Estimated by a model fitted to DFT

Compound & Method & Work of separation [J/m^2] \\
\hline
AlAs(110)/BaAu2P4(001) interface & surrogate r²SCAN+rVV10 & 1.2 \\